# Estimates from a network trained on simulations for real and hypothetical materials (not simulated directly)

[ML-r²SCAN+U+rVV10] FrScVI6 (space group P312): conduction-band effective mass = 8 m₀
[ML-r²SCAN+D3] amorphous Si–Te (25 at.% Si and 75 at.% Te) (remark: a learned potential made the glass): ΔE_form = 0.0 eV atom⁻¹